Surrogate-model predictions

According to estimated r2SCAN+rVV10, P63mc GaN(10-10) on C2/m ZnV2O6(001) has a work of separation of 1.2 J/m².